compound & symmetry & theory & result \\
\hline
CuSeBiP3 & Cm & ML-r2SCAN meta-GGA & orientation-averaged linear expansion coefficient α(300 K) 11.0 ppm/K \\
intermetallic AlIr$_3$ & Pm$\bar{3}$m, #221 & ML-r2SCAN meta-GGA & orientation-averaged linear expansion coefficient α(300 K) 8.1 ppm/K \\
BaOsSi2 & P21/m & ML-r2SCAN, quasi-harmonic to first order & r2SCAN-calculated average linear thermal expansivity at T = 300 K 8.7 ppm/K \\
Y2IrZn16 & R3m & ML-r2SCAN, quasi-harmonic to first order & r2SCAN-calculated average linear thermal expansivity at T = 300 K 16.7 ppm/K \\
BaScCuTe$_3$ (barium scandium copper telluride) & Cmcm, #63 & ML-r2SCAN+rVV10, quasi-harmonic to first order & r2SCAN-calculated average linear thermal expansivity at T = 300 K 16.0 ppm/K \\
V$_3$PtC (vanadium platinum carbide) & Imma, #74 & ML-r2SCAN meta-GGA & orientation-averaged linear expansion coefficient α(300 K) 6.8 ppm/K \\
Ba$_7$SrMgZn$_7$O$_{16}$ & P$\bar{4}$, #81 & ML-r2SCAN meta-GGA & orientation-averaged linear expansion coefficient α(300 K) 11.4 ppm/K \\
Zr$_2$Sn$_3$Ge$_3$O$_{16}$ & P$\bar{3}$m1, #164 & ML-r2SCAN+U & orientation-averaged linear expansion coefficient α(300 K) 3.1 ppm/K \\
Zn3In2O4 & P21 & ML-r2SCAN meta-GGA & orientation-averaged linear expansion coefficient α(300 K) 9.3 ppm/K \\
BaCaGaF$_7$ (barium calcium gallium fluoride) & P2$_1$/c, #14 & ML-r2SCAN, quasi-harmonic to first order & r2SCAN-calculated average linear thermal expansivity at T = 300 K 18.3 ppm/K \\
Nb$_5$B$_6$ (niobium boride) & Cmmm, #65 & ML-r2SCAN, quasi-harmonic to first order & r2SCAN-calculated average linear thermal expansivity at T = 300 K 5.1 ppm/K \\
Ca$_6$Ga$_7$O$_{16}$ (calcium gallium oxide) & I$\bar{4}$3d, #220 & ML-r2SCAN meta-GGA & orientation-averaged linear expansion coefficient α(300 K) 7.7 ppm/K \\